Estimates from a network trained on simulations for known or invented materials

ML-r2SCAN+rVV10 run on Ag10H14O in Cmc21 finished: cohesive energy (E_coh) = 2.6 eV per atom
ML-r2SCAN+rVV10 run on P42/mnm CrO2(101) on Pm-3m BaNbO3(100) finished: V_CPD = 3.4 eV